ML-HSEsol gives Ca₇Ag₁₆ZnTe₁₆ (P2/m, monoclinic) an estimated band gap of 1.16 eV.
ML-QSGW predicts that Cs₂TlF₅ (P4/mmm, tetragonal) has an estimated band gap of 8.82 eV.